Machine-learned estimates follow: all values approximate what the named method would give, and none is a calculation or measurement. Some random noise has been added.

If you need the energy of segregation (dopant at the optimal interface site minus dopant in the semiconductor) for the amorphous Si0.9Ge0.1O2/Si(001) heterointerface hosting the Au_i defect (remark: an idealized interface; a learned potential made the glass), surrogate r2SCAN gives -1.4 eV.
Evaluating the segregation energy (best interface site versus semiconductor bulk, negative values favour pile-up) for an interstitial Zn atom at the interface between Rh (fcc) and Si(111) (remark: an idealized interface) with surrogate r2SCAN gives -2.71 eV.
Going by surrogate r2SCAN, the segregation energy per dopant atom for interstitial Pt at the PtSi/Ge(111) interface (remark: an idealized interface) should be -1.98 eV.
In surrogate r2SCAN, the dopant segregation energy (best interface site relative to the semiconductor interior, negative if the interface is preferred) associated with an interstitial Pd atom at the interface of TiIr3 on Si(001) (remark: an idealized interface) is -0.8 eV.
This section concerns the Pd_i defect at the interface of Ge(001) with an overlayer of amorphous Al2Si2O7 (remark: an idealized interface; a learned potential made the glass), whose interface segregation energy (lowest-energy interface site minus semiconductor bulk site) in surrogate r2SCAN is -0.8 eV.
The dopant segregation energy (positive if the dopant prefers the semiconductor interior to every interface site) obtained with surrogate r2SCAN for interstitial B sitting between the amorphous B0.9Hf0.1O1.55 film and the Si(001) surface (remark: an idealized interface; a learned potential made the glass) is -1.5 eV.
We consider a substitutional Se atom where VGe2 meets SiGe(001) (remark: an idealized interface), for which the surrogate r2SCAN bulk-to-interface segregation energy is -2.1 eV.
The surrogate r2SCAN data give the best-site segregation energy for an extra Zn atom between lattice sites at the interface between amorphous Hf0.5Zr0.5O1.45N0.36 and Si(001) (remark: an idealized interface; a learned potential made the glass) as -1.7 eV.
